Estimates, from a fitted model

compound | ML-estimated heat of formation [eV/at.]
Ni5Pt2 | -0.09
NdMn2 | -0.04
LiTbSn | -0.72
Ce$_{0.7}$Sm$_{0.3}$O$_{1.8}$ | -3.79
Ti$_{0.8264}$C$_{0.0256}$Nb$_{0.232}$Al$_{0.916}$ | -0.43
P$_{21}$Pt$_{8}$ | -0.62
Pr$_{0.12}$Nd$_{1.88}$O$_{3}$ (P-3m1) | -3.74
Ti3Mn | -0.12
Fe2Au | 0.08
Pr$_{2}$MnN$_{3}$ | -1.37
Cs$_{2}$LiGdCl$_{6}$ | -2.48
CBr2 | 0.12
ScI3 | -1.40
BrCeTe | -1.95
trimanganese diphosphide | -0.56
SnCo4O7 | -1.45